Estimated by a model fitted to DFT

ML-HSE06 hybrid DFT predicts that the ($\mathrm{Ta_{Al}}$ + $\mathrm{Cr_{i}}$) complex in wurtzite aluminum nitride (remark: shallow levels aren't counted) has an acceptor ionization energy (0/-1) of 5.16 eV. surrogate HSE06 hybrid DFT gives the ($\mathrm{Be_{i}}$ + $\mathrm{Be_{i}}$) complex in cubic scandium oxide (remark: shallow levels aren't counted) an E(+2/0) - E$_{VBM}$ of 4.64 eV. estimated HSE06 hybrid DFT gives the ($\mathrm{Ge_{Si}}$ + $\mathrm{S_{N}}$) complex in β-silicon nitride (remark: shallow levels aren't counted) an E(-1/-3) - E$_{VBM}$ of 5.56 eV. ML-HSE06 hybrid DFT gives S on N's site next to Sb on Ga's site in wurtzite GaN (P63mc) (remark: shallow levels aren't counted) an E(+2/+1) - E$_{VBM}$ of 2.87 eV.